At the ML-r²SCAN+U+rVV10 level, the Mg2Ni2Ta2O9 (11-22) surface (P-3c1) shows an ionisation energy of 6.42 eV.